Note: every value here is a machine-learned estimate of the named method's result; none was calculated or measured. Some random noise has been added.

Estimated HSE06 neutral-pair binding energy for Ga substituting for Si and Cr at an interstitial site in adjacent positions in the SiGe, ordered as zinc blende (the real alloy is random) lattice: 1.4 eV.
We consider the defect in Ge made by adding an interstitial H atom to the Mg3V complex, for which the estimated HSE06 interstitial binding energy (relative to the existing neutral cluster and a distant neutral interstitial, positive if bound) is 2.46 eV.
When the dopant-decorated vacancy Sn2InV in Si is treated with estimated HSE06, the total complex binding energy (summed formation energies of the neutral constituents minus that of the neutral cluster) is 3.5 eV.
As for the complex formed when the Ta_i defect joins the CV complex in Ge, the trap binding energy (last interstitial only, all species neutral, positive if trapped) with estimated HSE06 comes out at about 4.8 eV.
The estimated HSE06 data give the pairwise binding energy for a complex of Al on the Si sublattice and a single Ag interstitial at nearest-neighbour separation in silicon (remark: all defects neutral) as 2.2 eV.
The value we adopt for the estimated HSE06 defect binding energy (pair and separate parts all uncharged, positive means bound) of the first-neighbour pair formed by Mg on the Ge sublattice and Zr at a site normally held by Ge in SiGe, ordered as zinc blende (the real alloy is random) is 1.5 eV.
Here the neutral-pair binding energy (positive when the pair is more stable than its separate neutral parts) for one O atom in an interstitial position with O substituting for Si as its nearest neighbour in SiGe is given by estimated HSE06 as about 1.6 eV.
Going by estimated HSE06, the total binding energy (fully separated minus clustered, neutral charge states throughout) for a complex of one vacancy and one Bi and one Be on adjoining lattice sites in silicon should be 3.65 eV.
Density functional theory with estimated HSE06 puts the neutral-interstitial binding energy for the B interstitial bound to a cluster of one P substituted next to a vacancy in germanium at about 5.2 eV.
If estimated HSE06 is used for germanium with interstitial Cu sitting right next to Y occupying one Ge site (remark: all defects neutral), the resulting defect-defect binding energy is about 2.86 eV.
Next is the 1NN complex of N on the Ge sublattice with the Al_Si substitutional defect in SiGe (F-43m), where estimated HSE06 puts the binding energy (energy released when two neutral defects form a neutral pair) at about 2.1 eV.
The defect-pair binding energy (all species neutral, positive for attraction) that estimated HSE06 assigns to Li on the Ge sublattice adjacent to Mg occupying one Ge site in SiGe (F-43m) is 2.6 eV.
[estimated HSE06] The trapping energy (energy released when the neutral cluster binds one more neutral interstitial) for an extra Nb atom between lattice sites added to a single InV defect in silicon is 2.2 eV.
Entry for the 1NN complex of substitutional Na on the Ge site with the Zr_i defect in SiGe (F-43m): estimated HSE06 binding energy (neutral pair relative to its separate neutral parts, positive if bound) = 3.11 eV.
